Estimates from a network trained on simulations for real and hypothetical materials (not simulated directly).

MgBa2As2(010) slab [Ibam, No. 72] / ML-r2SCAN+rVV10 / ionization potential (IP) 2.86 eV
Zn3Rh3Sb [R-3m, No. 166] / ML-DFT (r2SCAN) / predicted band-gap energy 0.00 eV
Fm-3m K2Se(110) on Fm-3m HfO2(110) / ML-r2SCAN+rVV10 with HSE06 band edges / VBO (K2Se − HfO2) 1.34 eV
Fe2InN3 [Cc, No. 9], T = 300 K / ML-DFT (r2SCAN) / kL (no isotope scattering) 38 W/(m·K)
1L-ZrSe2 supported on TiTe2 / ML-r2SCAN+rVV10 / unrelaxed interfacial cleavage energy 0.27 J m⁻²
spinel Mg2GeO4(110) on a triclinic Te3SeO8(001) substrate / ML-r2SCAN+rVV10 with HSE06 band edges / VBO (Mg2GeO4 − Te3SeO8) -1.14 eV
InP/Ga0.75Al0.25Sb interface, (001) orientation, at the in-plane lattice constant of InAs / ML-HSE06 + spin-orbit coupling (remark: this method failed a lab check) / CBO (Al0.25Ga0.75Sb − InP) 0.68 eV
Ga4ZrPu3Br28 [Pc, No. 7] / ML-r2SCAN+rVV10 / electron effective mass 29 mₑ
MgMnSiO4 (magnesium manganese silicate) [Imma, No. 74] / ML-r2SCAN+U / electron effective mass 0.43 mₑ
AlSb0.0625As0.9375/In0.75Al0.25As0.75P0.25 interface, (110) orientation, at the in-plane lattice constant of In0.875Al0.125P / ML-HSE06 + spin-orbit coupling (remark: this method failed a lab check) / CBO (In0.75Al0.25As0.75P0.25 − AlAs0.9375Sb0.0625) -0.42 eV
I4/mcm Co2B(110) on P6322 Ni3N(0001) / ML-r2SCAN+rVV10 (remark: this method failed a lab check) / work of separation 4.73 J m⁻²
Rh2NCl3 [Pbcn, No. 60] / ML-hybrid DFT (HSE06) / high-frequency dielectric constant ε∞ 6.54